Output of a DFT surrogate for real and hypothetical materials

ML-DFT (r2SCAN) run on osmium [No. 194], dilute Cu impurity finished: solution energy relative to the elemental solute = 1.38 eV
ML-DFT (r2SCAN) run on Er2W3Mo2Zn [P4/mmm] finished: compression modulus = 149 GPa
ML-r2SCAN+rVV10 on a learned potential's paths run on CsFO2Te [No. 92], O_i migration, ion charge: 1, path: the easiest finished: diffusion barrier = 0.50 eV
ML-DFT (r2SCAN) run on ClLa3O7P2 [No. 12] finished: hole effective mass = 2.58 m_0